Surrogate-model predictions for known or invented materials (not simulated directly).

[an ML model of a learned potential] a-Si0.69Mg0.19La0.12O1.065N0.457: density = 3.3 g/cm³
[ML-r2SCAN+rVV10 with HSE06 band edges] AlZn3InGaAs5 (Imm2, orthorhombic), In vacancy, at the defect's most favorable μ limit (remark: further charges may be stable): formation energy with Fermi level in mid gap = 2.4 eV
[ML-hybrid DFT (HSE06)] Mg2V2O7 (C2/m): electronic permittivity = 3.8
[ML-r2SCAN+U] Ag2CaF8 (P-1, triclinic): mean electron mass = 5 m_e